Surrogate-model predictions

[ML-predicted HSE] HfZrO4 [Pc], La on Zr's site next to interstitial F, an ordered alloy: binding energy of the complex (energy released on pairing) for (La_Zr–F_i)^{+} formed from La_Zr^{0} + F_i^{+} = 1.44 eV
[surrogate HSE] wurtzite ZnO [P63mc], Sr on Zn's site next to a vacancy of Zn: binding energy of the complex (energy released on pairing) for Fermi energy at the conduction band edge = 0.5 eV
[estimated HSE] β-Si3N4 [P63/m], Hf on Si's site next to La on Si's site: binding energy of the complex (energy released on pairing) for Fermi energy at the valence band edge = 0.51 eV
[estimated HSE] α-quartz SiO2 [P3221], interstitial Cu next to interstitial Li: binding energy of the complex (energy released on pairing) for (Cu_i–Li_i)^{3+} formed from Cu_i^{2+} + Li_i^{+} = -1.48 eV